tetragonal Ba3Ge2Si2Te (I-42m) was studied in ML-r²SCAN+rVV10 (remark: without LO-TO splitting), where its maximum zone-center phonon frequency (no LO-TO splitting) equals 406 cm^-1.
Within ML-DFT-HSE06, the (011) surface plane of orthorhombic LaPr7Te4O24 (P212121) (from the bulk band edges) (remark: 4f levels left out) is found to have an ionisation energy of 6.91 eV.
Within ML-DFT-r2SCAN, Ag3In2(PO4)3 (C2/c) (remark: without LO-TO splitting) is found to have a maximum zone-center phonon frequency (no LO-TO splitting) of 1113 cm^-1.
Within ML-r²SCAN+rVV10, 2L-MnS2 (remark: this method failed a lab check) is found to have a work of adhesion (W_ad) of 0.301 J/m².
a-Si29.9La6.6O51.5N12.1 was studied in ML-DFT-HSE06 (remark: a learned potential made the glass), where its estimated gap with tail states equals 4.71 eV.
monoclinic BaMnSe2 (P21/c) was studied in ML-r²SCAN+rVV10, where its conduction-band effective mass equals 1.13 m_e.
Within ML-DFT-r2SCAN, amorphous Fe70Ta11C15B4 (remark: a learned potential made the glass) is found to have an energy of formation of 0.14 eV atom⁻¹.
Within ML-r²SCAN+U, monoclinic CuSe (Cc) is found to have a bulk modulus of 68 GPa.
trigonal Ga11Al12Ge2As23 (P3m1) was studied in ML-DFT-r2SCAN, where its ε(0) equals 12.3.
MgAlF5 (C2/c) was studied in ML-DFT-HSE06, where its estimated E_g equals 9.71 eV.
Within ML-r²SCAN with HSE06 band edges, a Eu substitutional on Ga in monoclinic BaGa2Ge2O8 (P21/c) (remark: further charges may be stable) is found to have an acceptor ionization energy (−/0) of 4.57 eV.
Ca8Pd3Rh3W2N7 (P4/mmm) was studied in ML-DFT-r2SCAN, where its room-temperature resistivity equals 16.8 μΩ-cm.
Within ML-DFT-r2SCAN, HoNi2P2 (I4/mmm) is found to have a room-temperature resistivity of 17.2 μΩ-cm.
Within ML-r²SCAN+rVV10, tetragonal TaP (103) with a zinc-blende ZnTe (111)B overlayer (remark: this method failed a lab check) is found to have an ideal work of separation (W_sep) of 1.04 J/m².
the NaNb0.75Ta0.25O3/SrSn0.75Hf0.25O3 interface on a (001) KTa0.5Nb0.5O3 substrate was studied in an ML model of a dielectric-dependent hybrid+SOC (remark: this method failed a lab check), where its conduction band offset ΔE_c (positive if lower in NaTa0.25Nb0.75O3) equals 1.57 eV.
monoclinic Cs4K3Rb2Na3I12 (C2/m) was studied in ML-r²SCAN+rVV10, where its hole effective mass m_p* equals 3.7 m_e.
Within an ML model of a dielectric-dependent hybrid+SOC, the KSb0.5Nb0.5O3/CaTi0.75Sn0.25O3 interface on a (001) SrTiO3 substrate (remark: this method failed a lab check) is found to have a valence band offset ΔE_v (positive if lower in CaSn0.25Ti0.75O3) of -0.34 eV.
monoclinic CsAuMg2TaO5(AsO4) (Pm) was studied in ML-DFT-r2SCAN, where its high-frequency dielectric constant ε_∞ (r2SCAN) equals 3.21.
Within ML-r²SCAN+rVV10, hexagonal TiSe (10-10) with a cubic AlP (110) overlayer (remark: this method failed a lab check) is found to have an ideal work of separation (W_sep) of 0.97 J/m².
a film of fluorite CaF2 (110) on γ-Bi2MoO6 (120) was studied in ML-r²SCAN+rVV10 with HSE06 band edges, where its valence band offset ΔE_v (positive if lower in Bi2MoO6) equals -2.51 eV.
Within ML-r²SCAN+rVV10, Ga (010) bonded to V-ended V3Si (111) (remark: this method failed a lab check) is found to have a separation work of 3.10 J/m².
cubic Fr2NiH6 (Fm-3m) was studied in ML-DFT-r2SCAN (remark: without LO-TO splitting), where its maximum zone-center phonon frequency (no LO-TO splitting) equals 2009 cm^-1.
a-Mg24.8Si20.3O33.4N21.4 was studied in an ML model of a learned potential, where its density equals 2.83 g/cm3.
A Mg substitutional on Cu in hexagonal CuScO2 (P63/mmc) was studied in ML-DFT-HSE06 (remark: further charges may be stable), where its acceptor ionization energy (−/0) equals 2.82 eV.
tetragonal Zr4TiCN4 (I4/m) was studied in ML-DFT-PBEsol, where its room-temperature resistivity equals 15.9 μΩ-cm.
Within ML-DFT-r2SCAN, Cd2SeTe (110) with a ScZn overlayer is found to have an interfacial energy γ of -0.64 J/m².
The (121) surface plane of orthorhombic LaSnTe13Pb9 (Pmmn) was studied in ML-DFT-r2SCAN, where its meta-GGA (r2SCAN) adsorption energy for *O equals 0.89 eV.
monoclinic Cr5Si (C2/m) was studied in ML-DFT-r2SCAN, where its G equals 118 GPa.
tetragonal Tm8TiSbTe4P2 (I4mm) was studied in ML-r²SCAN+rVV10, where its free-carrier plasma frequency equals 2.40 eV.
Within ML-r²SCAN with HSE06 band edges, a Ni substitutional on Zn in monoclinic Zn2P2O7 (C2/m) (remark: further charges may be stable) is found to have an acceptor ionization energy (−/0) of 5.07 eV.
The (100) surface plane of tetragonal ScHf2Ru3 (P4/mmm) was studied in ML-DFT-r2SCAN, where its surface formation energy equals 2.68 J/m².
Within ML-DFT-r2SCAN, tetragonal Ac3O4I (P4/mmm) is found to have a conduction-band effective mass of 0.40 m_e.